Approximate values from a learned model for possibly hypothetical materials:

| Crystal | Space group | Theory | Result |
|---|---|---|---|
| TaZr4N5 | I4/m, No. 87 | ML-r2SCAN, quasi-harmonic to first order | mean linear thermal expansion at 300 K by r2SCAN 7.1 10⁻⁶/K |
| Fe3Sn | P-3, No. 147 | ML-r2SCAN, quasi-harmonic to first order | mean linear thermal expansion at 300 K by r2SCAN 15.3 10⁻⁶/K |
| CsSb2C12 | P6/m, No. 175 | ML-r2SCAN, quasi-harmonic to first order | mean linear thermal expansion at 300 K by r2SCAN 12.5 10⁻⁶/K |
| Ti2TaAg | P4/mmm, No. 123 | ML-r2SCAN, quasi-harmonic to first order | mean linear thermal expansion at 300 K by r2SCAN 8.8 10⁻⁶/K |
| Bi2Ge3O9 | P63/m | ML-r²SCAN | mean linear thermal expansion at 300 K 5.0 ppm/K |
| Mg4Te3Se | P-43m, No. 215 | ML-r2SCAN+rVV10, quasi-harmonic to first order | mean linear thermal expansion at 300 K by r2SCAN 5.2 10⁻⁶/K |
| In3Ga8Sn | P3m1 | ML-r2SCAN, quasi-harmonic to first order | mean linear thermal expansion at 300 K by r2SCAN 23.2 10⁻⁶/K |
| Sc4Sb4PdPt3 | F-43m | ML-r2SCAN, quasi-harmonic to first order | mean linear thermal expansion at 300 K by r2SCAN 9.4 10⁻⁶/K |